ClO$_{2}$P(001) surface in P4/n
functional: ML-r2SCAN+rVV10
ionization energy: 8.2 eV

BaI$_{2}$ (100) on top of Hf (0001)
functional: ML-r2SCAN+rVV10
remark: this method failed a lab check
work of separation: 1.2 J/m²

In0.8125Ga0.1875As/In0.0625Al0.9375As0.5625Sb0.4375 on GaSb(001)
functional: ML-HSE06 + SOC
remark: this method failed a lab check
hole barrier from the first layer into the second: 0.0 eV

In$_{0.3125}$Al$_{0.375}$Ga$_{0.3125}$As/Al$_{0.125}$Ga$_{0.875}$As$_{0.5625}$Sb$_{0.4375}$ heterojunction, coherently strained to (001)-oriented InP
functional: ML-HSE06 + SOC
remark: this method failed a lab check
hole barrier from the first layer into the second: -0.4 eV